A fitted model's guesses for known or invented materials (not simulated directly)

Within ML-DFT (r2SCAN), Ca2Pd4SnGe3 (P-4m2) is found to have a bare plasma frequency ωpl of 5.07 eV. Within ML-DFT (r2SCAN), CoPd₂B (No. 63) is found to have a bare plasma frequency ωpl of 4.26 eV. Within ML-DFT (r2SCAN), TiRhBaGa (F-43m) is found to have a bare plasma frequency ωpl of 2.87 eV. Within ML-DFT (r2SCAN), SrMgIn₂Ga (No. 119) is found to have a bare plasma frequency ωpl of 4.28 eV. LaRuGa5 (P4/mmm) was studied in ML-DFT (r2SCAN), where its bare plasma frequency ωpl equals 4.53 eV. LaCo2Sb (Pm-3) was studied in ML-DFT (r2SCAN), where its bare plasma frequency ωpl equals 1.79 eV. CaMgIrGe₂ (No. 119) was studied in ML-DFT (r2SCAN), where its bare plasma frequency ωpl equals 3.99 eV. Within ML-DFT (r2SCAN), BaNi₃Ge₂ (No. 194) is found to have a bare plasma frequency ωpl of 4.57 eV. Within ML-DFT (r2SCAN), Ca₂HfC₂ (No. 62) is found to have a r2SCAN plasma frequency of 1.50 eV. Within ML-DFT (r2SCAN), CaZn₄ (No. 87) is found to have a bare plasma frequency ωpl of 5.91 eV. Ca₅Mg (No. 65) was studied in ML-DFT (r2SCAN), where its bare plasma frequency ωpl equals 3.83 eV. Ti₂Mn₂NiIrGe₂ (No. 115) was studied in ML-DFT (r2SCAN), where its bare plasma frequency ωpl equals 1.63 eV. Within ML-DFT (r2SCAN), Ba₈Au₃Si₄₃ (No. 155) is found to have a bare plasma frequency ωpl of 1.84 eV. Within ML-DFT (r2SCAN), La2CrN3 (C2/c) is found to have a bare plasma frequency ωpl of 1.34 eV. Within ML-DFT (r2SCAN), Ca₂RuHf₃ (No. 166) is found to have a bare plasma frequency ωpl of 2.94 eV. Within ML-DFT (r2SCAN), TiTa₄Re₄Os (No. 166) is found to have a bare plasma frequency ωpl of 4.46 eV.